Estimates, from a fitted model

Columns: ML-estimated formation enthalpy [eV/atom]; ML-estimated volume per atom V₀ [Å³ per atom]
KAsC (Pmmn): 0.08 27.9
PrCu₀.₂₅Be₀.₇₅O₂.₉₆₈: -3.00 11.09
CeNb₃: -0.01 20.8
EuSe₂N₂Cl: -0.75 21.7
Pr3Sb1.92Bi0.08O10: -2.83 13.63
PrB₃S₆: -1.03 18.35
La5As3: -1.30 29.0
Ce₃Mg₂: -0.12 31.6